Learned estimates of DFT results for possibly hypothetical materials (not first-principles results)

Compound; Symmetry; System; Method; Result
Sr2Mg3S5; Pnnm; at 300 K; ML-r2SCAN+rVV10; phonon thermal conductivity of the isotopically pure crystal 2.33 W m⁻¹ K⁻¹
Na2ZnSiS4; Pc; temperature: 300; ML-r2SCAN+rVV10; isotropic average of the lattice thermal conductivity tensor at 300 K without isotopic disorder (phonon Boltzmann equation, r2SCAN meta-GGA) 1.50 W m⁻¹ K⁻¹
Zn2SeS; R3m; -; ML-r2SCAN+rVV10; isotropic average of the lattice thermal conductivity tensor at 300 K without isotopic disorder (phonon Boltzmann equation, r2SCAN meta-GGA) 18.6 W m⁻¹ K⁻¹
Co2HfSnO6; Ibca; at 300 K; ML-r2SCAN+U; phonon thermal conductivity of the isotopically pure crystal 6.2 W m⁻¹ K⁻¹